Approximate values from a learned model for real and hypothetical materials (not simulated directly)

ML-r²SCAN run on Cu2Au2N3 (C2/m) finished: formation energy = 0.3 eV per atom
ML-HSEsol run on Na5PuO5 (C2/m, #12) finished: estimated band gap = 2.9 eV
ML-r²SCAN+rVV10 run on CrSnAs2Se8 (P2/m, #10) finished: bulk modulus = 35 GPa
ML-r²SCAN run on SrAuSnF7 (Cmme) (remark: without LO-TO splitting) finished: highest zone-center phonon = 575 cm⁻¹